CaAgAl4 [Cmcm] by ML-r2SCAN => interband ε2 (1.25 eV) 39